Estimated by a model fitted to DFT

Q: What does ML-estimated HSE06 give for Al on Zr's site next to interstitial Cu in monoclinic ZrO2?
A: The energy released by the reaction Al_Zr(-1) + Cu_i(+2) → Al_Zr–Cu_i(+1) is 1.39 eV.

Task: estimate the surrogate r2SCAN result for the +1 state of mobile interstitial As in α-Al2O3.
Answer: migration barrier 2.02 eV

Q: What does ML-estimated HSE06 give for an interstitial Na atom adjacent to P substituting for C in diamond (remark: shallow levels aren't counted)?
A: The charge transition level (+1/0) below the conduction band minimum is 1.19 eV.

Task: estimate the ML-HSE06 result for P on S's site next to interstitial Ni in 2H-MoS2 in P63/mmc.
Answer: binding energy (positive if they attract) (between neutral defects) 1.43 eV

Q: What does ML-HSE06 give for C replacing an O atom paired with Zr on the Y site in cubic Y2O3 in Ia-3?
A: The binding energy in the neutral charge state is 2.79 eV.

Task: estimate the ML-predicted r2SCAN result for Ge(i) in the 0 charge state in bulk 2H-WSe2.
Answer: energy barrier for diffusion (excluding formation) 1.03 eV

Q: What does estimated HSE06 give for the nearest-neighbour configuration of B on the C sublattice and one N atom in an interstitial position in 4H-SiC (remark: shallow levels aren't counted)?
A: The -1/-2 ionization level above the VBM is 2.86 eV.

Task: estimate the ML-predicted HSE06 result for interstitial O beside substitutional Sb on the Si sublattice in α-quartz SiO2 (remark: shallow levels aren't counted).
Answer: energy of the -1/-3 transition above the valence band top 7.07 eV

Task: estimate the ML-estimated HSE06 result for niobium at a gallium site paired with a cobalt atom at an interstitial site in β-Ga2O3.
Answer: energy lowering upon pairing, Nb_Ga(+2) + Co_i(+1) → Nb_Ga–Co_i(+3) -0.81 eV

Task: estimate the ML-estimated HSE06 result for a complex of Mg at a Ga site and a H interstitial in wurtzite GaN.
Answer: E_B (neutral) 4.18 eV

Task: estimate the surrogate HSE06 result for As on Zn's site next to Cu on Zn's site in wurtzite ZnO in P63mc (remark: shallow levels aren't counted).
Answer: transition level above valence band (+3/+2) 1.07 eV

Q: What does surrogate r2SCAN give for C migration by the vacancy mechanism in In2O3 in Ia-3 (bixbyite, on In's site, paired with a vacancy of In, charge -2)?
A: The migration enthalpy is 2.51 eV.

Task: estimate the ML-estimated HSE06 result for S in place of one O atom paired with Zn on the Ga site in InGaZnO4 in P2/m (an ordered alloy).
Answer: equilibrium binding energy at the valence band's top 2.81 eV

Q: What does estimated HSE06 give for a Cr_i interstitial next to a F_i interstitial in monoclinic HfO2?
A: The binding energy, neutral complex from neutral partners is 3.06 eV.

Q: What does ML-HSE06 give for Sc substituting for La beside substitutional Hf on the La sublattice in hexagonal La2O3 in P-3m1 (remark: shallow levels aren't counted)?
A: The +2/+1 level, VBM-referenced is 0.47 eV.

Q: What does ML-HSE06 give for the Lu_Si–V_Si complex [-1] in silicon?
A: The activation energy for migration is 2.77 eV.